Estimates, from a fitted model

We study Ni2Ta2Fe5O15, whose ML-estimated static permittivity is 22.0.